Approximate values: calculated results with some random noise added.

The binding energy (positive if they attract) (between neutral defects) for a Si atom occupying a Sb lattice site neighboring a Ga-site vacancy (Si_Sb–V_Ga) in GaSb (remark: Si_Sb–v_Ga can rearrange into a lower defect), according to approximate HSE06 hybrid DFT, is -0.05 eV.
The table lists the approximate HSE06 hybrid DFT binding energy (positive if they attract) (between neutral defects) for a Be atom occupying a Ga lattice site neighboring a Mg atom occupying a Ga lattice site (Be_Ga–Mg_Ga) in GaN as 0.30 eV.
The approximate HSE06 hybrid DFT binding energy (positive if they attract) (between neutral defects) for an Al atom occupying a Zn lattice site neighboring a Na atom occupying a Zn lattice site (Al_Zn–Na_Zn) in sphalerite (SZn) is 3.68 eV.
Applied to a N atom occupying a S lattice site neighboring a H interstitial defect (N_S–Hᵢ) in 2H-S₂W (P6₃/mmc, no. 194), approximate HSE06 hybrid DFT gives the binding energy (positive if they attract) (between neutral defects) as about 3.89 eV.
We consider an Al atom occupying a Ge lattice site neighboring an Al atom occupying a Ge lattice site (Al_Ge–Al_Ge) in alpha-quartz GeO₂ (remark: the host may rearrange around Al_Ge–Al_Ge(0)), for which the approximate HSE06 hybrid DFT binding energy (positive if they attract) (between neutral defects) is about 0.41 eV.
The approximate HSE06 hybrid DFT number for the binding energy (positive if they attract) (between neutral defects) of a Cl atom occupying a C lattice site neighboring a P atom occupying a C lattice site (Cl_C–P_C) in 4H-CSi is about 0.35 eV.
